Source of all values: a machine-learned model estimating the named method's output, not calculations or measurements. Some random noise has been added.

We consider one Cr atom in an interstitial position and substitutional In on neighbouring sites in silicon, for which the ML-predicted HSE06 pair binding energy (energy of the isolated neutral defects minus that of the neutral pair) is about 1.6 eV.
The short answer is that the ML-predicted HSE06 defect-defect binding energy for Pd at an interstitial site directly beside a single S atom replacing Si in silicon (remark: all defects neutral) is 1.2 eV.
The ML-predicted HSE06 functional places the binding energy (neutral pair relative to its separate neutral parts, positive if bound) for a vacant lattice site in the first coordination shell of Re occupying one Si site in silicon at 2.4 eV.
The ML-predicted HSE06 value of the neutral-pair binding energy (positive when the pair is more stable than its separate neutral parts) for a single Ag atom replacing Ge immediately neighbouring the vanadium-on-Ge substitution in Ge is 1.2 eV.
Going by ML-predicted HSE06, the neutral-pair binding energy (positive when the pair is more stable than its separate neutral parts) for the Pd_i defect directly beside an extra S atom between lattice sites in Si (Fd-3m) should be 0.8 eV.
Question: For a vacancy with one P and one S on neighbouring lattice sites in silicon, what is the total complex binding energy (summed formation energies of the neutral constituents minus that of the neutral cluster) in ML-predicted HSE06? Answer: about 4.92 eV.
Result for Be on the Si sublattice and the vanadium interstitial side by side in SiGe, ordered as zinc blende (the real alloy is random), ML-predicted HSE06 level, association energy (energy released on pairing, with all species neutral): 2.34 eV.
The ML-predicted HSE06 value of the neutral-pair binding energy for one Br atom in place of a host Ge atom adjacent to one B atom in place of a host Ge atom in SiGe, ordered as zinc blende (the real alloy is random) is 1.3 eV.
Checked the ML-predicted HSE06 complex binding energy (sum of the two neutral formation energies minus that of the neutral pair) for the S_Si substitutional defect in the first coordination shell of C occupying one Si site in silicon and got about 1.2 eV.
